| compound | symmetry | case | theory | remark | result |
|---|---|---|---|---|---|
| Ni(111) on Sr-ended SrMoO3(001) (cubic perovskite structure) | - | - | ML-r2SCAN+rVV10 | this method failed a lab check | work of separation (WoS) 1.52 J/m2 |
| Ho3Tl5 | Cmcm | - | ML-r2SCAN | - | plasma energy ħω_p 3.31 eV |
| FeCoNi | Cm | Fe–Ni antisite pair, charge: 0 | ML-r2SCAN | - | close anti-site pair energy -0.02 eV |
| Ga₄GeO₈ | C2/m | - | ML-HSE06 | - | predicted energy gap 4.28 eV |
| AlSb(001)–NbGa₃ interface | - | - | ML-r2SCAN | - | interface energy 1.15 J/m2 |
| LiZn2F5 | Cmcm | - | ML-r2SCAN0 | without LO-TO splitting | top zone-centre optical mode 575 1/cm |
| BeTe(100)/NiO(100) heterojunction | - | - | ML-r2SCAN+rVV10 with HSE06 band edges | - | band offset VBM(BeTe) − VBM(NiO) 2.05 eV |
| ScRuTeO₆ | P3̄1c | - | ML-r2SCAN+U | without LO-TO splitting | top zone-centre optical mode 708 1/cm |
| HfPd3 | Pmmn | (011) surface | ML-r2SCAN | - | γ_surf 1.91 J/m2 |
| In0.75Ga0.25As0.625Sb0.375/GaSb on In0.9375Al0.0625As0.4375Sb0.5625(001) | - | - | ML-HSE06 + SOC | this method failed a lab check | band offset CBM(GaSb) − CBM(In₀.₇₅Ga₀.₂₅As₀.₆₂₅Sb₀.₃₇₅) 0.58 eV |
| TmTiGa₂ | R3̄m | neutral gallium vacancy (V_{Ga}), Ga-rich | ML-PBEsol | - | formation energy E_f 2.31 eV |
| Ca₂H₂Br₃F | P3m1 | - | ML-r2SCAN+rVV10 | - | predicted energy gap 5.20 eV |
| Sr2Ru3Zr9 | Cmcm | - | ML-r2SCAN | - | modulus of rigidity 30.8 GPa |
| MnVF6 | P-1 | (112) surface | ML-r2SCAN+U | - | γ_surf 0.38 J/m2 |
| (201) Ba₂SnTe₃ surface | Pnma | from the bulk band edges | ML-HSE06 | - | VBM depth below vacuum 4.33 eV |
| interface between Re(0001) and B-terminated Ta₂B(001) (CuAl2 type) | - | - | ML-r2SCAN+rVV10 | this method failed a lab check | work of separation (WoS) 5.44 J/m2 |
| GaSb₀.₃₇₅As₀.₆₂₅/In₀.₁₂₅Al₀.₃₁₂₅Ga₀.₅₆₂₅As₀.₈₁₂₅P₀.₁₈₇₅ heterojunction, pseudomorphic on GaAs(001) | - | - | ML-HSE06 + SOC | this method failed a lab check | band offset CBM(In₀.₁₂₅Al₀.₃₁₂₅Ga₀.₅₆₂₅As₀.₈₁₂₅P₀.₁₈₇₅) − CBM(GaAs₀.₆₂₅Sb₀.₃₇₅) 0.14 eV |
| Zr₂Au₃Mo₅ | Cmc2₁ | - | ML-r2SCAN | - | plasma energy ħω_p 2.69 eV |
| Ir₄HfBi₃ | P6₃/mmc | - | ML-r2SCAN, quasi-harmonic to first order | - | direction-averaged linear expansion coefficient αL(300 K) computed with the r2SCAN functional 9.7 ppm/K |
| Li₄La₈Ag₃Br₂O₁₇ | C2/c | - | ML-HSE06 | - | predicted energy gap 1.09 eV |
| GaAs/Cd0.0625Mg0.9375S on Ge(110) | - | - | ML-HSE06 + SOC | this method failed a lab check | band offset VBM(GaAs) − VBM(Cd₀.₀₆₂₅Mg₀.₉₃₇₅S) 2.48 eV |
| amorphous niobium zirconium oxide (Zr/(Nb+Zr) = 0.3) | - | - | ML-r2SCAN+rVV10 | a learned potential made the glass | formation energy -3.07 eV/atom |
| Cu(PF₆)F | Imma | migration of the copper vacancy, ion charge: 2, path: the easiest | ML-r2SCAN on a learned potential's paths | - | Em 1.34 eV |
| IrSi₁₅Bi₈As₈ | C2 | - | ML-r2SCAN+rVV10 | - | predicted energy gap 0.00 eV |
| (001) ZrMoAl₆ surface | P4/mmm | - | ML-r2SCAN+rVV10 | - | work function Φ 4.05 eV |
| monolayer MoS2 on PdTe2 | - | - | ML-r2SCAN+rVV10 with HSE06 band edges | this method failed a lab check | n-type Schottky barrier height 0.65 eV |
| Mg4MnGePd7Pt2 | P4/mmm | - | ML-r2SCAN, quasi-harmonic to first order | - | direction-averaged linear expansion coefficient αL(300 K) computed with the r2SCAN functional 13.2 ppm/K |
| Ag2ZnO4 | I41/amd | - | ML-HSE06 | without LO-TO splitting | top zone-centre optical mode 639 1/cm |
| Ba₇Zn₅InCu₅ | Cmmm | - | ML-r2SCAN | - | predicted energy gap 0.00 eV |
| C10H6CdN12 | I41/amd | - | ML-r2SCAN+rVV10 | - | ΔHf 0.15 eV/atom |
| Sc₃S₄ | P4/mmm | - | ML-PBEsol | - | bulk modulus 87 GPa |
| Sb(0001) contact to single-layer GeSe | - | - | ML-r2SCAN+rVV10 with HSE06 band edges | this method failed a lab check | n-type Schottky barrier height 1.05 eV |